Crystal, Symmetry, Method, Cohesive energy E_c including the spin-orbit interaction [eV/atom]
monoclinic zirconium tetrabromide, C2/c, ML-r2SCAN+rVV10, 3.79
rhombohedral K₂HgW₂O₆, R3̄m, ML-DFT-r2SCAN, 5.24
Hf5Au4Ga4, I4/m, ML-DFT-r2SCAN, 4.78
monoclinic HfPtZr₁₁ intermetallic, C2/m, ML-DFT-r2SCAN, 5.76
orthorhombic Sc₃Ge₂Hf₂, Cmmm, ML-DFT-r2SCAN, 5.17
CoAu, P4/mmm, ML-DFT-r2SCAN, 3.94
tetragonal SrAlSn intermetallic, P4/nmm, ML-DFT-r2SCAN, 3.20
tetragonal Sc₃MnPd₁₂ intermetallic, P4/mmm, ML-DFT-r2SCAN, 4.80
Y2Pt3AlSi4, P-4m2, ML-DFT-r2SCAN, 5.61
monoclinic cesium iridium oxide (CsIrO₄), C2/c, ML-DFT-r2SCAN, 4.11
monoclinic thorium tin gallium oxide (ThSnGa₂O₇), C2, ML-DFT-r2SCAN, 5.61
tetragonal palladium platinum germanide (PdPt₄Ge₂), P4/mmm, ML-DFT-r2SCAN, 4.96
tetragonal TiGa₂Rh₉ intermetallic, P4/mmm, ML-DFT-r2SCAN, 5.25
hexagonal palladium gallium arsenide (Pd₆GaAs₂), P6̄2m, ML-DFT-r2SCAN, 4.21
monoclinic strontium hafnium sulfide (Sr₂Hf₃S₈), C2/m, ML-DFT-r2SCAN, 5.50
tetragonal magnesium calcium tin selenide (MgCa₂SnSe), P4/mmm, ML-r2SCAN+rVV10, 3.60